ML estimates for materials that may not exist:

crystal, symmetry, method, ωp [eV]
Ba18Fe3CuBi12Au14, Amm2, ML-r2SCAN+rVV10, 1.26